Estimates, from a fitted model

# ML-estimated Debye temperature [K]; ML-estimated melting point [K]; ML-estimated highest phonon frequency [cm-1]
N3Cu4Si2 is 471, 1352, 823
Al9Hg3Dy2 is 319, 1225, 313
LuSiCu4 [F-43m] is 324, 1396, 332
Nd2Co3Ag9P7 is 269, 1274, 351
PdOCr is 315, 1709, 496
Rh3Zn2SeS is 292, 1337, 340
Re2V4O17 is 360, 942, 1041
FePd2Yb is 214, 1393, 202
Ir2Bi [Fd-3m, No. 227] is 202, 1623, 201
SrMg(GeO3)2 is 467, 1653, 890
As0.99Sb0.01 is 274, 859, 254
Ca2F is 342, 1311, 254
CuVTiN [Im-3m, No. 229] is 490, 1826, 609
ZnBi0.96Pb0.04ReO is 189, 1299, 479
DyAl2Pd2 is 244, 1588, 316
Tb2InAg2 is 208, 1312, 166
Cu3Rb8SiS9 is 185, 963, 600
TiAsF is 363, 1362, 403
MnHfSi is 405, 2082, 414
Ce2P3Si5 is 403, 1622, 478
Co3Li2B [P4332, No. 212] is 431, 1223, 650
Zn2Na3SbO6 is 477, 1557, 613
GeSb4Se7 is 202, 858, 216
ScCsTe2 is 177, 1462, 232